Estimates, from a fitted model

Each compound, then its ML-estimated fundamental band gap [eV]
Ba0.194Ca0.776Fe1.98O4 | 2.1
Te$_{0.97}$Se$_{0.03}$ | 0.36
Ge$_{0.94}$Mn$_{0.06}$I$_2$ (P$\bar{3}$m1) | 2.3
Sr$_4$Ir$_8$S$_{15}$ | 1.2
Pb$_{0.87}$Sn$_{0.13}$S | 0.60
SrHgGeO$_4$ | 3.3
Cs$_3$Bi$_{0.2}$Sb$_{1.8}$Br$_9$ | 2.5
SrZr$_{0.9999}$Bi$_{0.0001}$O$_3$ | 5.6
Cu$_{0.6}$Ce$_{0.4}$S | 1.3
CsTmMg$_{0.06}$Zn$_{0.94}$Se$_3$ | 2.5
Ga2CoTeO6 | 3.3
Hg0.9Mg0.1S | 1.3
ZnAs$_2$S$_4$ | 2.2
SrTe$_3$ | 0.64
Ba0.3Sr0.7S | 4.0
CsPb$_2$Cl$_{3.23}$Br$_{1.77}$ | 4.1
Li$_2$SrTe$_4$Sn | 1.1
Na$_3$La$_{0.15}$In$_{0.85}$P$_2$ | 1.5
Al$_{0.8}$Ga$_{2.2}$AsSe$_3$ | 2.1
NaZnN | 1.4
La$_4$Ge$_3$Se$_6$O$_6$ | 2.5
WSe$_{0.85}$Te$_{1.15}$ | 0.9
Zn0.12Pb0.28Ca0.3Sr0.3MoO4 | 3.4
PbO$_{0.25}$Te$_{0.75}$ | 0.44